Surrogate-model predictions

cuprite Cu2O, nitrogen hopping between interstitial positions, 1+ charge state; ML-predicted r2SCAN; migration barrier: 1.19 eV